compound & space group & case & theory & remark & result \\
\hline
tetragonal LaOCl(001)/trigonal MgBr$_{2}$(0001) heterointerface & - & - & ML-r2SCAN+rVV10 with HSE06 band edges & - & VBO (LaOCl relative to MgBr$_{2}$) 0.0 eV \\
amorphous P$_{71}$C$_{8}$N$_{21}$ (density 2.655 g/cm³) & - & - & ML-r2SCAN+rVV10 & a learned potential made the glass & formation energy -0.1 eV atom⁻¹ \\
C$_{8}$H$_{12}$MgN$_{2}$O$_{8}$ & P2$_{1}$/c & - & ML-HSE06, on the structure from r2SCANh & - & HSE06 electronic dielectric constant 2.5 \\
intermetallic InGa$_{6}$Sn$_{2}$ & P4mm & - & ML-r2SCAN & - & electrical resistivity at 300 K 19 μΩ cm \\
intermetallic RuNi$_{2}$Cu$_{2}$(01$\bar{1}$5) surface & R32 & - & ML-r2SCAN & - & work function φ 4.9 eV \\
intermetallic NaMgBi & Pbca & temperature: 300 & ML-r2SCAN & - & κ$_{L}$ (avg., isotopically pure, 300 K, r2SCAN-BTE) 1.2 W/m·K \\
ordered Cs$_{0.75}$Rb$_{0.25}$SeO$_{3}$F & P$\bar{1}$ & - & ML-r2SCAN & - & effective mass of a hole (m*$_{h}$) 33 mₑ \\
Tb$_{3}$ONSe$_{2}$ & C2/m & aluminum atom occupying a nitrogen lattice site & ML-HSE06 & further charges may be stable; 4f levels left out & (0/-1) defect level above the top of the valence band 2.4 eV \\